| Formula | Symmetry | Case | Functional | Remark | Result |
|---|---|---|---|---|---|
| Na3Cu2GaO6 | C2/m | missing copper atom (VCu), growth conditions most conducive to defect formation | ML-r²SCAN with HSE06 band edges | further charges may be stable | defect formation enthalpy with the Fermi energy at midgap 4.44 eV |
| GaP0.125As0.875/Ga0.75Al0.25P heterojunction (substrate: Ge(110)) | - | - | ML-HSE06+SOC | this method failed a lab check | conduction band step from GaAs0.875P0.125 to Al0.25Ga0.75P 0.07 eV |
| TiTaSbO6 | Cc | (11-1) surface, from the bulk band edges | ML-HSE06 | - | ionization energy 7.52 eV |
| Sr2Hf2BeF14 | P-1 | - | ML-r2SCAN | - | predicted band-gap energy 7.63 eV |
| amorphous Ge47Se26Te19Sb8 | - | - | ML-r²SCAN+D3 | a learned potential made the glass | energy of formation (E_form) -0.01 eV/atom |
| PbTi0.75Sn0.25O3/PbTiO3 heterojunction (substrate: NaTa0.25Sb0.75O3(001)) | - | - | an ML model of a dielectric-dependent hybrid+SOC | this method failed a lab check | valence band step from PbTiO3 to PbSn0.25Ti0.75O3 -0.13 eV |
| ZnTe0.6875Se0.3125/AlSb heterojunction (substrate: GaAs0.625Sb0.375(110)) | - | - | ML-HSE06+SOC | this method failed a lab check | conduction band step from ZnSe0.3125Te0.6875 to AlSb -0.28 eV |
| TlZrSi2O5·2H2O | C2/c | - | ML-r2SCAN | without LO-TO splitting | highest-frequency Γ mode without LO–TO splitting 3737 cm^-1 |
| amorphous Si39Sb32Te29 | - | - | ML-r²SCAN+rVV10 | a learned potential made the glass | density 4.82 g/cm3 |
| FeRuP6 | Pn-3 | - | ML-r2SCAN | - | formation enthalpy -0.45 eV/atom |
| O in Ta at 400 K | - | - | ML-r2SCAN | - | free energy of grain boundary segregation -1.42 eV |
| crystalline IrNi on amorphous Al2O3 with 4.5 O/nm² between them | - | - | ML-r2SCAN | a learned potential made the glass | work of adhesion Wad for rigid separation 1.56 J/m² |
| Mn solute in Al at 750 K | - | - | ML-r2SCAN | - | free energy of grain boundary segregation -0.09 eV |
| Y2IrZnC | P4/mmm | - | ML-LDA | - | rigidity modulus 63 GPa |
| ML arsenene/NiAl (110) interface | - | - | ML-r²SCAN+rVV10 | - | work of adhesion W_adh for rigid separation 1.11 J/m² |
| BV3O9 | C2/c | silicon atom occupying a vanadium lattice site (Si_{V}) | ML-r²SCAN with HSE06 band edges | further charges may be stable | E(0/-) - E_VBM 1.59 eV |